Estimates, from a fitted model

ML-estimated Young modulus (Al₀.₈Co₆.₃₂W₀.₈₃₆Mo₀.₀₄₄): 290 GPa